Surrogate-model predictions:

| Crystal | Space group | System | Functional | Remark | Result |
|---|---|---|---|---|---|
| O7Sc2Sn2 | #2 | neutral Vac(O) defect, O-rich | ML-r²SCAN | - | formation energy 3.78 eV |
| Rh (001) on top of ZrSi2 (111) (C49 type) | - | - | ML-r²SCAN+rVV10 | this method failed a lab check | work of separation 4.90 J/m² |
| AlCuIrMn | #216 | - | ML-r²SCAN | - | shear modulus 61 GPa |
| SnS (100) deposited on SmSI (0001) | - | - | ML-r²SCAN+rVV10 with HSE06 band edges | 4f levels left out | valence offset (film less substrate) 1.98 eV |
| AlSiTe3 homobilayer | - | - | ML-r²SCAN+rVV10 | this method failed a lab check | work of separation 0.246 J/m² |
| amorphous Si58La35Y7 oxide | - | - | an ML model of a learned potential | - | density 4.05 g/cm³ |
| B8Nb7O32Tc | #121 | - | ML-r²SCANh | - | static dielectric constant 16.0 |
| Pt3Re/amorphous SiO2 | - | - | ML-r²SCAN | a learned potential made the glass; this method failed a lab check | effective work function 4.95 eV |
| Li2ThNp2TiO12 | P-1 | - | ML-HSE | - | formation energy -2.85 eV/atom |
| amorphous Si24Ge12Te42Se22 | - | - | ML-r²SCAN+rVV10 | a learned potential made the glass | density 4.26 g/cm³ |
| Er2Pt/Si (110) contact | - | - | ML-r²SCAN with HSE06 band edges | this method failed a lab check; 4f levels left out | electron barrier 0.43 eV |
| platinum (Pt) | - | isolated Cu impurity | ML-r²SCAN | - | heat of solution from its element -0.45 eV |
| Sr2BiV3O11 | P-1 | interstitial H | ML-r²SCAN with HSE06 band edges | further charges may be stable | transition level above valence band (0/-1) 3.83 eV |
| Bi3AlS6 | Cmc21 | (010) surface, from the bulk band edges | ML-r²SCAN+rVV10 | - | ionization energy 6.46 eV |
| CaTi0.25Zr0.75O3/Bi0.5La0.5InO3 heterojunction grown on K0.5Ag0.5NbO3(001) | - | - | an ML model of a dielectric-dependent hybrid with spin–orbit coupling | this method failed a lab check | hole barrier from the first layer into the second -1.12 eV |
| Ti3Cu/amorphous ZrO2, with 2 O/nm² at the interface | - | - | ML-r²SCAN | a learned potential made the glass | unrelaxed work of separation 4.32 J/m² |